Estimates for ideal, clean interfaces

bismuth oxytelluride (101) covered by Pt2B(0001) by ML-estimated r²SCAN+rVV10 (remark: this method failed a lab check: work of separation) -> work of interfacial separation 1.61 J/m2
silicon carbide (110) (F-43m) covered by vanadium nitride (100) by ML-estimated r²SCAN+rVV10 (remark: this method failed a lab check: work of separation) -> work of interfacial separation 1.92 J/m2
R-3m Cs2O(0001) on P-3m1 SrMg2N2(0001) by ML-estimated r²SCAN+rVV10 -> work of interfacial separation 0.25 J/m2
Pa-3 PdAs2(110) on R-3m PtTe(0001) by ML-estimated r²SCAN+rVV10 -> work of interfacial separation 0.67 J/m2
AgScSe2(10-14) covered by LaRh2(100) by ML-estimated r²SCAN+rVV10 (remark: this method failed a lab check: work of separation) -> work of interfacial separation 2.02 J/m2
niobium phosphide (001) covered by AlTi4N3(0001) by ML-estimated r²SCAN+rVV10 -> work of interfacial separation 4.54 J/m2
niobium ditelluride (20-1) covered by tantalum dioxide (100) by ML-estimated r²SCAN+rVV10 -> work of interfacial separation 0.3 J/m2
Im-3m Mo(110) on Pnnm NiSb2(010) by ML-estimated r²SCAN+rVV10 -> work of interfacial separation 2.67 J/m2